compound  space group  theory  density of states at the Fermi level [per eV per atom]
Sr8Sb9As3Pd4Rh16  P-4m2  ML-r2SCAN  0.544
Zr2TaCaC4  P1  ML-r2SCAN  0.307
Sc2HS  P3m1  ML-r2SCAN  0.489
tetragonal Hf2Al3Zn6CrRh2  P-4, No. 81  ML-r2SCAN  0.288
TbPd5Ga2  I4/mmm  ML-r2SCAN  0.244
tetragonal V2Zn5Au  P4/mmm, No. 123  ML-r2SCAN  0.350
orthorhombic Zn5Ag3  Pbcm, No. 57  ML-r2SCAN  0.231
rhombohedral BeTiTe2  R3m, No. 160  ML-r²SCAN+rVV10  0.136